Machine-learning estimates for materials that may not exist (not calculations):

We ran ML-r2SCAN, quasi-harmonic to first order on Ca₃Ga₂Ge₄O₁₄ (C2, monoclinic) and found that its mean linear thermal expansion at 300 K by r2SCAN is 8.4 10⁻⁶/K.
We ran ML-r2SCAN+rVV10, quasi-harmonic to first order on Ag₄CdP₁₂ (P2₁/c, monoclinic) and found that its mean linear thermal expansion at 300 K by r2SCAN is 11.2 10⁻⁶/K.
We ran ML-r2SCAN, quasi-harmonic to first order on Y2TaNbAl16In8 (Cmce) and found that its mean linear thermal expansion at 300 K by r2SCAN is 14.0 10⁻⁶/K.
We ran ML-r2SCAN, quasi-harmonic to first order on Ca2Ni6P3 (P-62m) and found that its mean linear thermal expansion at 300 K by r2SCAN is 13.1 10⁻⁶/K.
When YNi₂Ge₂ (I4/mmm, tetragonal) is calculated with ML-r²SCAN, the mean linear thermal expansion at 300 K is 11.8 ppm/K.
When CaGa₂B₂O₇ (P2, monoclinic) is calculated with ML-r²SCAN, the mean linear thermal expansion at 300 K is 5.1 ppm/K.
We ran ML-r2SCAN, quasi-harmonic to first order on Sc₆SnC₄ (Cmcm, orthorhombic) and found that its mean linear thermal expansion at 300 K by r2SCAN is 8.4 10⁻⁶/K.
We ran ML-r2SCAN+rVV10, quasi-harmonic to first order on BaMnS₃ (R3, rhombohedral) and found that its mean linear thermal expansion at 300 K by r2SCAN is 14.9 10⁻⁶/K.
When CaPb₂O₅ (Pbcn, orthorhombic) is calculated with ML-r2SCAN+U, the mean linear thermal expansion at 300 K is 7.0 ppm/K.
When BaCu3GaS4 (Cm) is calculated with ML-r2SCAN, quasi-harmonic to first order, the mean linear thermal expansion at 300 K by r2SCAN is 15.0 10⁻⁶/K.
When ScZr₃N₄ (Pm3̄m, cubic) is calculated with ML-r2SCAN, quasi-harmonic to first order, the mean linear thermal expansion at 300 K by r2SCAN is 6.7 10⁻⁶/K.
We ran ML-r2SCAN, quasi-harmonic to first order on Li₃Al₈In₄Fe₃Co₂ (Cm, monoclinic) and found that its mean linear thermal expansion at 300 K by r2SCAN is 15.0 10⁻⁶/K.